ML-r2SCAN+rVV10 gives Ga (010)/ML antimonene an ideal work of separation (unrelaxed) of 1.0 J m-2.